| Formula | Symmetry | Case | Functional | Remark | Result |
|---|---|---|---|---|---|
| tetragonal B6H10GdCl | P41 | - | ML-r2SCAN+rVV10 | - | c-axis hole effective mass 5.4 m_e |
| orthorhombic VZn2N3 | Cmc21 | H_i, Δμ at the growth limit of lowest defect ΔH_f | ML-r2SCAN with HSE06 band edges | further charges may be stable | defect formation energy of the 0 charge state for E_F at the valence band edge 1.73 eV |